Properties predicted by machine learning for materials that may not exist (not first-principles results)

| crystal | theory | remark | valence-band offset (Al0.9375Ga0.0625N minus Mg0.125Cd0.1875Zn0.6875O) [eV] |
|---|---|---|---|
| AlxGa1−xN (x = 0.9375)/Mg0.125Cd0.1875Zn0.6875O grown on GaN(0001) | ML-HSE06 with spin–orbit coupling | this method failed a lab check | -0.55 |